Machine-learning estimates, not calculations

- Hf0.5Zr0.5O2 in hafnia's polar orthorhombic form, with Hf and Zr in alternate (001) planes, Be_Hf-Co_i complex: ML-estimated HSE06 (remark: shallow levels aren't counted) ε(+2/+1) referenced to the valence band edge 1.37 eV
- MgO (space group Fm-3m), Ni_Mg-Ni_i complex: ML-predicted HSE06 (remark: shallow levels aren't counted) depth of the +1/0 level below the CBM 2.61 eV
- ZB gallium monoarsenide, arsenic-site vacancy adjacent to vanadium at an interstitial site: ML-predicted HSE06 (remark: shallow levels aren't counted) (0/1+) CTL above the VBM 0.6 eV
- α-Al2O3, I on O's site next to interstitial O: surrogate HSE06 (remark: shallow levels aren't counted) position of the -1/-3 level above the VBM 7.96 eV
- beta-SiC, nearest-neighbor pair of Sr on the Si site and substitutional Sc on the C sublattice: estimated HSE06 defect-pair binding energy for Sc_C(+1) + Sr_Si(-1) → Sc_C–Sr_Si(0) 3.09 eV
- polar orthorhombic HfO2, Cu interstitial paired with an empty Hf lattice site at nearest-neighbour distance: ML-HSE06 (remark: shallow levels aren't counted) -2/-3 level relative to the VBM 3.4 eV
- alpha-quartz GeO2 (space group P3121), extra Cl atom between lattice sites paired with the Ni interstitial at nearest-neighbour distance: surrogate HSE06 complex binding energy, Cl_i(-1) + Ni_i(0) → Cl_i–Ni_i(-1) 0.63 eV
- wurtzite AlN, nearest-neighbour pair of the Cl-on-N substitution and interstitial N: surrogate HSE06 binding energy (Fermi level at the conduction band's bottom) 2.22 eV
- germanium, Sb_Ge-Be_i pair: ML-estimated HSE06 binding energy (positive if they attract) (between neutral defects) 0.35 eV
- anatase TiO2 (space group I41/amd), Al on Ti's site next to S on O's site: ML-predicted HSE06 (remark: shallow levels aren't counted) transition level above valence band (+7/+5) 1.23 eV
- β-Ga2O3, empty Ga lattice site next to Mo on the Ga sublattice: ML-predicted HSE06 neutral-state association energy 4.72 eV
- bixbyite In2O3 (space group Ia-3), single O interstitial and Cl at an interstitial site side by side: surrogate HSE06 binding energy (positive if they attract) (Cl_i(+1) + O_i(0) → Cl_i–O_i(+1)) 0.31 eV
- rutile SnO2, magnesium on the tin site beside beryllium replacing a tin atom: ML-HSE06 energy lowering upon pairing, Be_Sn(+1) + Mg_Sn(0) → Be_Sn–Mg_Sn(+1) 1.44 eV
- Si2N2O (space group Cmc21), interstitial tantalum diffusion, orthorhombic, charge +1: estimated r2SCAN migration enthalpy 0.88 eV
- monoclinic ZrO2, Si_Zr-Fe_i complex: ML-HSE06 (remark: shallow levels aren't counted) distance of the 0/-1 level below the conduction band 0.52 eV
- cuprite Cu2O (space group Pn-3m), vanadium diffusing interstitially, charge state +1: estimated r²SCAN migration barrier 0.71 eV
- h-BN (space group P63/mmc), complex of interstitial F and one Si atom in place of a host B atom at nearest-neighbour separation: ML-HSE06 fixed-charge binding energy for Si_B(+1) + F_i(-1) → Si_B–F_i(0) 2.04 eV
- rhombohedral perovskite LaAlO3, Sr_Al-Ni_i complex: estimated HSE06 energy gain upon Sr_Al(-1) + Ni_i(0) → Sr_Al–Ni_i(-1) 0.32 eV
- diamond cubic Si (space group Fd-3m), Ag_Si-S_Si pair: ML-HSE06 stabilization energy of the pair in Ag_Si(0) + S_Si(+2) → Ag_Si–S_Si(+2) 1.42 eV
- zinc-blende SiGe, Al on Si's site next to interstitial Na, an ordered alloy: surrogate HSE06 binding energy of the neutral pair 1.51 eV
- wurtzite GaN, nearest-neighbor pair of a V_N vacancy and Y in place of one Ga atom: ML-estimated HSE06 pair binding energy at total charge +2 0.56 eV
- InP (space group F-43m), mobile interstitial Cd, q = +2, zinc-blende: ML-estimated HSE06 long-range migration barrier 0.83 eV
- α-quartz SiO2 (space group P3221), complex of a single Cu interstitial and an extra H atom between lattice sites at nearest-neighbour separation: ML-HSE06 fixed-charge binding energy for Cu_i(-1) + H_i(-1) → Cu_i–H_i(-2) -0.35 eV
- Au (space group Fm-3m), vacancy-mediated Mg diffusion, fcc, on Au's site, paired with a vacancy of Au: ML-estimated r2SCAN migration barrier 0.62 eV